crystal & functional & remark & threshold shift [V] \\
\hline
amorphous SiO2/HfO2 with an oxide layer of 75% Y and 25% Nb & ML-r2SCAN & a learned potential made the glass; this method failed a lab check; the HfO2 is largely crystalline & -0.284 \\
a-SiO₂/a-HfO₂ heterostructure with a ternary oxide interlayer of 75 cation% Tb and 25 cation% Sc & ML-r2SCAN & a learned potential made the glass; this method failed a lab check; the HfO2 is largely crystalline & -0.359 \\
a-SiO₂/a-HfO₂ heterostructure with a ternary oxide interlayer of 50 cation% Nb and 50 cation% Tb & ML-r2SCAN & a learned potential made the glass; this method failed a lab check; the HfO2 is largely crystalline & -0.189 \\
a-SiO₂/a-HfO₂ heterostructure with a ternary oxide interlayer of 75 cation% Lu and 25 cation% Ca & ML-r2SCAN & a learned potential made the glass; this method failed a lab check; the HfO2 is largely crystalline & -0.420 \\
a-SiO₂/a-HfO₂ heterostructure with a ternary oxide interlayer of 50 cation% Pm and 50 cation% La & ML-r2SCAN & a learned potential made the glass; this method failed a lab check; the HfO2 is largely crystalline & -0.607 \\
a-SiO₂/a-HfO₂ heterostructure with a ternary oxide interlayer of 75 cation% In and 25 cation% Pr & ML-r2SCAN & a learned potential made the glass; this method failed a lab check; the HfO2 is largely crystalline & -0.291 \\
a-SiO₂/(Ga,In)Ox/a-HfO₂ (interlayer with Ga:In = 50:50 and 3.6×10¹⁴ cations cm⁻²) & ML-r2SCAN & a learned potential made the glass; this method failed a lab check; the HfO2 is largely crystalline & -0.037 \\
a-SiO₂/a-HfO₂ heterostructure with a ternary oxide interlayer of 50 cation% Te and 50 cation% V & ML-r2SCAN & a learned potential made the glass; this method failed a lab check; the HfO2 is largely crystalline & -0.665 \\
a-SiO₂/a-HfO₂ heterostructure with a ternary oxide interlayer of 50 cation% Lu and 50 cation% Sc & ML-r2SCAN & a learned potential made the glass; this method failed a lab check; the HfO2 is largely crystalline & -0.188 \\
a-SiO₂/a-HfO₂ heterostructure with a ternary oxide interlayer of 75 cation% Sn and 25 cation% Ta & ML-r2SCAN & a learned potential made the glass; this method failed a lab check; the HfO2 is largely crystalline & -0.092 \\
a-SiO₂/(Ga,Y)Ox/a-HfO₂ (interlayer with Ga:Y = 50:50 and 3.6×10¹⁴ cations cm⁻²) & ML-r2SCAN & a learned potential made the glass; this method failed a lab check; the HfO2 is largely crystalline & -0.173 \\
a-SiO₂/a-HfO₂ heterostructure with a ternary oxide interlayer of 50 cation% Ge and 50 cation% Nd & ML-r2SCAN & a learned potential made the glass; this method failed a lab check; the HfO2 is largely crystalline & -0.316 \\